Estimated by a model fitted to DFT

{"formula": "crystalline InGaZnO4, with Ga and Zn ordered in rows", "case": "substitutional Sn on the Zn sublattice next to a Zr atom occupying an In site", "xc": "ML-predicted HSE06", "binding energy (positive if they attract) (between neutral defects) [eV]": -0.19}
{"formula": "monoclinic HfO2", "case": "single P atom replacing O with a single Sc atom replacing Hf as its nearest neighbour", "xc": "estimated HSE06", "binding energy of the -2 complex [eV]": -0.16}
{"formula": "c-BN", "case": "F on N's site next to a vacancy of B", "xc": "ML-HSE06", "binding energy of the pair in charge state -2 [eV]": 4.9}
{"formula": "low quartz (SiO2)", "case": "one C atom in place of a host O atom and Si at a site normally held by O on neighbouring sites", "xc": "estimated HSE06", "binding energy of the pair in charge state +1 [eV]": 4.68}
{"formula": "monoclinic ZrO2", "sg": "P21/c", "case": "Ca_Zr-Mn_i complex", "xc": "ML-estimated HSE06", "binding energy (positive if they attract) (Ca_Zr(-2) + Mn_i(-1) → Ca_Zr–Mn_i(-3)) [eV]": -0.08}
{"formula": "wurtzite AlN", "case": "1NN complex of one Ag atom in place of a host Al atom with a single Sc atom replacing Al", "xc": "surrogate HSE06", "binding energy of the pair in charge state +1 [eV]": 0.05}
{"formula": "fluorite CaF2", "case": "complex of a single Be atom replacing Ca and Nb at a site normally held by Ca at nearest-neighbour separation", "xc": "ML-estimated HSE06", "binding energy with pair and constituents neutral [eV]": 0.62}
{"formula": "tetragonal SrTiO3", "case": "In at a site normally held by Ti with Mo on the Ti sublattice as its nearest neighbour", "xc": "ML-estimated HSE06", "fixed-charge binding energy for In_Ti(-1) + Mo_Ti(0) → In_Ti–Mo_Ti(-1) [eV]": -0.11}
{"formula": "hexagonal La2O3", "sg": "P-3m1", "case": "Ge on La's site next to interstitial K", "xc": "ML-estimated HSE06", "reaction energy gain for Ge_La(-3) + K_i(+1) → Ge_La–K_i(-2) [eV]": 1.03}
{"formula": "monoclinic Ga2O3", "case": "extra K atom between lattice sites immediately neighbouring the Ti-on-Ga substitution", "xc": "surrogate HSE06", "energy released by the reaction Ti_Ga(+1) + K_i(+1) → Ti_Ga–K_i(+2) [eV]": -0.32}
{"formula": "Hf0.5Zr0.5O2 in hafnia's polar orthorhombic form, with Hf and Zr in alternate (001) planes", "case": "substitutional Cu on the Zr sublattice beside Cu on the Zr site", "xc": "ML-predicted HSE06", "fixed-charge binding energy for Cu_Zr(-3) + Cu_Zr(-2) → Cu_Zr–Cu_Zr(-5) [eV]": -0.24}
{"formula": "bulk 2H-WSe2", "case": "complex of F at an interstitial site and Zn on the W sublattice at nearest-neighbour separation", "xc": "ML-estimated HSE06", "binding energy associated with Zn_W(0) + F_i(-1) + h⁺ → Zn_W–F_i(0) [eV]": 0.52}